These calculated values have been blurred a little, so none is exact

Crystal; Symmetry; Case; Functional; Binding energy (positive if they attract) (Li_i(+1) + O_i(0) → Li_i–O_i(+1)) [eV]
diamond cubic Si; Fd-3m; Li interstitial paired with O at an interstitial site at nearest-neighbour distance; approximate HSE06; 0.23